Crystal; Symmetry; System; Theory; Result
YZr2Cu6; No. 5; -; ML-r2SCAN; bare plasma frequency ωpl 2.96 eV
FeN (iron mononitride); No. 216; (110) surface; ML-r2SCAN; ionization energy 4.48 eV